RbC$_3$'s room-temperature ML-estimated Young's modulus is 25.8 GPa.
Ni0.95Mn0.05I2's room-temperature ML-estimated fundamental band gap is 2.59 eV.
NaTbSnO$_4$'s room-temperature ML-estimated linear thermal expansion coefficient is 14 10⁻⁶ K⁻¹.
KPrTeSe's room-temperature ML-estimated fundamental band gap is 2.26 eV.
Ag$_{0.0904}$Tl$_{1.0396}$Sb's room-temperature ML-estimated enthalpy of formation is -0.02 eV per atom.
tetragonal CaCo$_{1.4175}$Ir$_{0.4441}$Rh$_{0.0283}$As$_2$ (space group #139)'s room-temperature ML-estimated in-plane lattice constant is 3.890 Å.
NdAl2Ni2C (space group I4/mmm)'s room-temperature ML-estimated in-plane lattice constant is 3.929 Å.
Nb3Cr7's room-temperature ML-estimated Debye temperature θ_D is 460 K.
HfAl1.43As1.57's room-temperature ML-estimated elastic constant C11 is 150 GPa.
cubic Ba$_3$Cu$_2$Bi$_2$Se$_8$ (#220)'s room-temperature ML-estimated fundamental band gap is 1.41 eV.
ScTlNi$_4$'s room-temperature ML-estimated Debye temperature θ_D is 340 K.
Mg$_3$GaSi$_3$N$_7$'s room-temperature ML-estimated fundamental band gap is 5.58 eV.
cubic Na$_2$ZnSn$_3$S$_8$ (#227)'s room-temperature ML-estimated fundamental band gap is 2.15 eV.
BaHg$_2$O$_2$F$_2$'s room-temperature ML-estimated bulk modulus is 60 GPa.
Sr2SbN3's room-temperature ML-estimated fundamental band gap is 1.80 eV.
Nb$_{0.8245}$Ti$_{0.0255}$CoSb's room-temperature ML-estimated lattice thermal conductivity is 4.6 W/mK.